Learned estimates of DFT results for real and hypothetical materials (not simulated directly).

ML-r2SCAN+U run on Cu₂MnSi₂Ti₄O₁₆ (C2/m) finished: bulk modulus = 169 GPa
ML-DFT (r2SCAN) run on La₂Pt₃Zn (Fmmm) finished: predicted Eg = 0.0 eV
ML-r2SCAN+rVV10 run on amorphous B53Al29Si18 oxide (remark: a learned potential made the glass) finished: modulus of elasticity in tension = 52 GPa
ML-DFT (r2SCAN) run on Ir3Zn2Ba (Cmmm) finished: bulk modulus = 133 GPa
ML-r2SCAN+rVV10 run on (Al₀.₉₇La₀.₀₃)₂O₃ glass (remark: a learned potential made the glass) finished: formation energy relative to the pure elements = -3.3 eV atom⁻¹
ML-r2SCAN+D4 run on Ge₂SiAs₃ (C2/m) finished: isotopically pure average lattice thermal conductivity at room temperature (r2SCAN, BTE) = 18 W/mK
ML-r2SCAN with HSE06 band edges run on Rb₃(SiO₃)F (R-3c), fluorine vacancy (remark: further charges may be stable) finished: acceptor level (-/0) above Ev = 5.0 eV
ML-r2SCAN+rVV10 run on Cd₂Sr₂Sb₂S (I4/mmm) finished: predicted Eg = 0.2 eV